Estimated by a model fitted to DFT

Task: estimate the surrogate r2SCAN+rVV10 result for FeCo(110) covered by Ti3AlN(100).
Answer: W_sep 4 J/m²